## hexagonal Nb$_2$Zn$_3$Ge (P6$_3$/mmc)
ML-r2SCAN results
Fermi-level density of states: 0.232 per eV per atom

## tetragonal CaPt$_2$ZnSi (P4/nmm)
ML-r2SCAN results
electronic density of states N(E$_F$) with SO coupling: 0.439 per eV per atom

## monoclinic CuSn$_2$As$_3$ (Cc)
ML-r2SCAN+rVV10 results
Debye temperature T$_D$: 267 K

## tetragonal Sr$_2$Cu$_2$P$_3$Pd$_4$ (P4/mmm)
ML-r2SCAN results
atomic volume: 17.3 Å³ per atom

## tetragonal Cs$_4$PbBr$_6$ (P$\bar{4}$2m)
ML-r2SCAN+rVV10 results
estimated direct gap E$_g$,dir with spin-orbit coupling included: 3.26 eV

## orthorhombic Cs$_6$BeSb$_2$As$_2$ (Cmme)
ML-r2SCAN results
magnetic moment per atom: 0.000 Bohr magnetons per atom

## tetragonal Ba$_2$Hg$_2$O$_5$ (P4/mmm), neutral missing O atom ($\mathrm{v_{O}}$)
ML-r2SCAN results
vacancy-induced Δμ$_{tot}$: -0.006 Bohr magnetons

## monoclinic Ca$_2$TeF$_6$ (P2$_1$/c)
ML-r2SCAN+U results
highest phonon frequency ω$_{max}$: 521 cm-1